Si0.81Y0.19O1.506N0.266 glass was studied in ML-r²SCAN+rVV10 (remark: a learned potential made the glass), where its ρ equals 3.0 g/cc.

amorphous W27Te67Mo6 was studied in ML-r2SCAN (remark: a learned potential made the glass), where its ρ equals 7.6 g/cc.

Within ML-r²SCAN+rVV10, Sn72Ga9Te19 glass (at.%) (remark: a learned potential made the glass) is found to have a ρ of 5.9 g/cc.

Within ML-r²SCAN+rVV10, Si29As4S67 glass (at.%) (remark: a learned potential made the glass) is found to have a ρ of 2.0 g/cc.

(SiO2)0.742(Y2O3)0.132(Al2O3)0.126 glass was studied in ML-r²SCAN+rVV10 (remark: a learned potential made the glass), where its ρ equals 3.1 g/cc.

Within ML-r²SCAN+rVV10, (SiO2)0.6(B2O3)0.144(Al2O3)0.106(ZnO)0.15 glass (remark: a learned potential made the glass) is found to have a ρ of 2.5 g/cc.

Al0.52Zr0.48O1.287N0.302 glass was studied in ML-r²SCAN+rVV10 (remark: a learned potential made the glass), where its ρ equals 4.5 g/cc.

Within ML-r²SCAN+rVV10, (SiO2)0.547(Na2O)0.163(ZrO2)0.291 glass (remark: a learned potential made the glass) is found to have a ρ of 3.1 g/cc.

Co69Al14B17 glass (at.%) was studied in ML-r2SCAN (remark: a learned potential made the glass), where its ρ equals 7.5 g/cc.

Within ML-r²SCAN+rVV10, (CaO)0.57(B2O3)0.163(SiO2)0.267 glass (remark: a learned potential made the glass) is found to have a ρ of 2.7 g/cc.

(SnO2)0.36(In2O3)0.163(ZnO)0.314(GeO2)0.163 glass was studied in ML-r²SCAN+rVV10 (remark: a learned potential made the glass), where its ρ equals 6.2 g/cc.

Sn18As56Te26 glass (at.%) was studied in ML-r²SCAN+rVV10 (remark: a learned potential made the glass), where its ρ equals 5.5 g/cc.

(Al2O3)0.409(SiO2)0.362(B2O3)0.165(ZrO2)0.063 glass was studied in ML-r²SCAN+rVV10 (remark: a learned potential made the glass), where its ρ equals 2.8 g/cc.

In8Sb13Se79 glass (at.%) was studied in ML-r²SCAN+rVV10 (remark: a learned potential made the glass), where its ρ equals 4.8 g/cc.

(SiO2)0.919(B2O3)0.081 glass was studied in ML-r²SCAN+rVV10 (remark: a learned potential made the glass), where its ρ equals 2.2 g/cc.

Within ML-r²SCAN+rVV10, amorphous Si88Mg12 oxynitride with 16% N (remark: a learned potential made the glass) is found to have a ρ of 2.5 g/cc.

Within ML-r²SCAN+rVV10, amorphous Ti47Ge46W7 oxide (remark: a learned potential made the glass) is found to have a ρ of 4.0 g/cc.

Within ML-r2SCAN, Ni53Nb29Si18 glass (at.%) (remark: a learned potential made the glass) is found to have a ρ of 8.1 g/cc.

Within ML-r²SCAN+rVV10, Si0.46Al0.23Y0.22B0.09O0.709N0.681 glass (remark: a learned potential made the glass) is found to have a ρ of 3.5 g/cc.

Within ML-r²SCAN+rVV10, (SiO2)0.684(Ta2O5)0.316 glass (remark: a learned potential made the glass) is found to have a ρ of 4.8 g/cc.

amorphous Sn66In31Zr3 oxide was studied in ML-r²SCAN+rVV10 (remark: a learned potential made the glass), where its ρ equals 6.6 g/cc.

Within ML-r2SCAN, Co70Ta14B16 glass (at.%) (remark: a learned potential made the glass) is found to have a ρ of 10.4 g/cc.

Within ML-r²SCAN+rVV10, In18Ge22Sb13Te47 glass (at.%) (remark: a learned potential made the glass) is found to have a ρ of 5.8 g/cc.

Within ML-r²SCAN+rVV10, amorphous Si45Sr36Mo19 oxynitride with 33% N (remark: a learned potential made the glass) is found to have a ρ of 4.0 g/cc.

Within ML-r²SCAN+rVV10, amorphous Hf₀.₇₁Zr₀.₁₁Ga₀.₁₁Te₀.₀₇O₁.₉₅ (remark: a learned potential made the glass) is found to have a ρ of 8.3 g/cc.

(SiO2)0.527(Ta2O5)0.198(TiO2)0.275 glass was studied in ML-r²SCAN+rVV10 (remark: a learned potential made the glass), where its ρ equals 4.4 g/cc.

Within ML-r2SCAN, Fe36Al31Co28W5 glass (at.%) (remark: a learned potential made the glass) is found to have a ρ of 7.2 g/cc.

Within ML-r2SCAN, Fe59Lu15Si26 glass (at.%) (remark: a learned potential made the glass) is found to have a ρ of 7.8 g/cc.

Within ML-r²SCAN+rVV10, (SiO2)0.919(Y2O3)0.054(B2O3)0.027 glass (remark: a learned potential made the glass) is found to have a ρ of 2.5 g/cc.

Within ML-r²SCAN+rVV10, amorphous Ge14S65Te21 (remark: a learned potential made the glass) is found to have a ρ of 3.3 g/cc.

Within ML-r2SCAN, amorphous P64B23C13 (remark: a learned potential made the glass) is found to have a ρ of 3.8 g/cc.

(Al2O3)0.466(MgO)0.496(B2O3)0.038 glass was studied in ML-r²SCAN+rVV10 (remark: a learned potential made the glass), where its ρ equals 3.0 g/cc.